Approximate values from a learned model for real and hypothetical materials (not calculations).

| formula | space group | method | remark | result |
|---|---|---|---|---|
| a-Ag59Ge38Te3 | - | ML-r2SCAN+rVV10 | a learned potential made the glass | E-modulus 53 GPa |
| calcium strontium arsenide (Ca2SrAs2) | P-3m1 | ML-r2SCAN+rVV10 | - | electron effective mass m* 0.68 m₀ |